To the reader: each result here is what a machine-learned model estimates the named functional would give, not a calculation or measurement. Some random noise has been added.

Modelling the complex formed when the hydrogen interstitial joins a vacancy decorated with two Te on adjacent substitutional sites in elemental silicon (remark: all defects neutral) with estimated HSE, one finds that the stepwise interstitial binding energy is about 2.5 eV.
The entry for interstitial S next to interstitial S in diamond-cubic Ge (Fd-3m) records the estimated HSE pair binding energy for neutral pair from neutral constituents (positive means attraction) as about 0.8 eV.
At the estimated HSE level, the binding energy E_b for neutral defects (positive means attraction) for the Na-Pd pair (Na(Si)–Pd(Ge)) in zinc-blende SiGe (modeled as an ordered alloy) is 1.9 eV.
Estimated HSE stepwise interstitial binding energy for interstitial lithium added to the dopant-decorated vacancy Se2V in diamond-cubic Ge (Fd-3m) (remark: all defects neutral): 2.1 eV.
With exchange and correlation described by estimated HSE, the binding energy for neutral pair from neutral constituents (> 0 is attractive) for substitutional Mg neighboring an Al interstitial in diamond cubic silicon (#227) is 2.3 eV.
For the total neutral-cluster binding energy for the vacancy-dopant cluster N3GeV in elemental silicon, the estimated HSE value is 7.9 eV.
